compound & functional & remark & result \\
\hline
melt-quenched amorphous (SiO2)0.734(Al2O3)0.133(Ta2O5)0.133 & ML-hybrid DFT (HSE06) & a learned potential made the glass & estimated Eg including tail states 4.98 eV \\
melt-quenched amorphous Ta19Ge25Se56 (at.%) & ML-hybrid DFT (HSE06) & a learned potential made the glass & estimated band gap excluding tail states 2.09 eV \\